Estimated by a model fitted to DFT

## Cd(0001) on LaAlO3(11−20) (rhombohedral perovskite structure)
ML-r²SCAN+rVV10 results
remark: this method failed a lab check: a work of adhesion's change between two substrates
work of separation: 0.58 J/m²